At the ML-DFT (r2SCAN) level, the Mo2S3/GaN(10-10) interface shows an interface energy of 1.56 J/m². At the ML-DFT (r2SCAN) level, the Co2Si/4H-SiC(0001) interface shows an interface energy of 1.95 J/m².